compound	symmetry	system	functional	remark	result
copper (Cu)	No. 225	dilute Co impurity	ML-DFT (r2SCAN)	-	heat of solution ΔH_sol from the pure element 0.53 eV
La2MoO6	P-1	O vacancy, in the growth that favours it most	ML-r2SCAN with HSE06 band edges	further charges may be stable	defect formation energy at mid-gap -0.97 eV
SnH9C2I3N4	C2/c	-	ML-DFT (r2SCAN)	-	high-frequency dielectric constant 4.06
IrNiZr₂	No. 11	Ir diffusion via vacancies, path: the easiest	ML-r2SCAN on a learned potential's paths	-	migration energy 2.03 eV
thallium metaborate (TlBO₂)	No. 167	-	ML-DFT (r2SCAN)	-	modulus of rigidity 8.9 GPa
Sc₂BaSe₄	No. 59	v_Sc[0], scandium-rich environment	ML-r2SCAN+rVV10	-	defect formation enthalpy ΔHf 7.71 eV
Ru23B6	Fm-3m	neutral Ru vacancy, Ru-rich	ML-DFT (r2SCAN)	-	defect formation enthalpy ΔHf 1.14 eV
Nb₁₃N₁₆	No. 223	-	ML-DFT (r2SCAN)	-	bulk modulus B 303 GPa
ZrO₁.₄₅N₀.₃₆ on top of GaAs	-	-	ML-r2SCAN with hybrid band edges	a learned potential made the glass; this method failed a lab check	conduction band offset (Zr₁O₁.₄₅N₀.₃₆ relative to GaAs) 1.06 eV
Mn₃SrO₄	No. 121	-	ML-r2SCAN+U	-	effective mass of a hole (m*h) 3.18 m_e
MgB₂C₂	No. 57	-	ML-DFT (r2SCAN)	-	bulk modulus B 158 GPa
Ca(111)/Y₂O₃(110) (bixbyite type) stack	-	-	ML-r2SCAN+rVV10 with HSE06 band edges	-	electron Schottky barrier 1.09 eV
In0.1875Al0.6875Ga0.125N/Al0.3125Ga0.6875N on GaN(10−10)	-	-	ML-HSE06 + SOC	this method failed a lab check	conduction band step from In₀.₁₈₇₅Al₀.₆₈₇₅Ga₀.₁₂₅N to Al₀.₃₁₂₅Ga₀.₆₈₇₅N 0.13 eV
W₂TiMnO₈	No. 7	-	ML-r2SCAN+U	-	electron band mass 3.6 m_e
two-layer RhTe	-	-	ML-r2SCAN+rVV10	this method failed a lab check	energy per unit area required to separate the layers 0.690 J/m²
ThMg₆O₈	No. 129	-	ML-r2SCAN+U, with HSE06's ε∞	-	static εr 16.4
film of P6₃mc AlN(101̄0) on R3̄ CaSnO₃(101̄4)	-	-	ML-r2SCAN+rVV10	this method failed a lab check	work per unit area to separate the interface into two free surfaces 2.38 J/m²
Na3Mg2H7	I4/mmm	-	ML-DFT (r2SCAN)	-	effective mass of a hole (m*h) 1.22 m_e
ErPt2 on SiGe(001)	-	-	ML-r2SCAN with HSE06 band edges	this method failed a lab check; 4f levels left out	electron Schottky barrier 0.59 eV
PtTe₂/WSSe monolayer (S side down) junction	-	-	ML-r2SCAN+rVV10 with HSE06 band edges	this method failed a lab check	electron Schottky barrier 0.44 eV
PdRb₂As₂(010) surface	No. 63	-	ML-DFT (r2SCAN)	-	valence band maximum below the vacuum level 1.92 eV
CdTe(001) with a Mg₂La overlayer	-	-	ML-r2SCAN with HSE06 band edges	this method failed a lab check	electron Schottky barrier -0.08 eV
MgTe/HgₓMg₁₋ₓTe (x = 0.5625) grown on CdTe(001)	-	-	ML-HSE06 + SOC	this method failed a lab check	conduction band step from MgTe to Hg₀.₅₆₂₅Mg₀.₄₃₇₅Te -1.30 eV
PtSrSi₂O₆	No. 15	-	ML-PBEsol+U	-	static εr 7.5
SrIr2Si	Pnma	-	ML-DFT (r2SCAN)	-	enthalpy of formation -0.66 eV/atom
Li₁₁NaP₄	No. 156	-	ML-r2SCAN+rVV10	-	modulus of rigidity 34.7 GPa
In₂Te₂Se(130) surface	No. 44	-	ML-r2SCAN+rVV10	-	surface energy γ 0.48 J/m²
Ge(110) with a Hf₂Si overlayer	-	-	ML-DFT (r2SCAN)	-	interface energy per unit area 0.83 J/m²
U2MgW3Ge4	P-4m2	-	ML-DFT (r2SCAN)	-	enthalpy of formation -0.14 eV/atom
Ir₆BaSi₄	No. 187	-	ML-DFT (r2SCAN)	-	plasma energy ħω_p 3.19 eV
ScIn₃O₆(011̄) surface	No. 2	-	ML-r2SCAN+rVV10	-	surface energy γ 1.23 J/m²
P6₃/mmc Sr(101̄1)/Pmn2₁ Cu₃PSe₄(010) stack	-	-	ML-r2SCAN+rVV10 with HSE06 band edges	this method failed a lab check	electron Schottky barrier 0.40 eV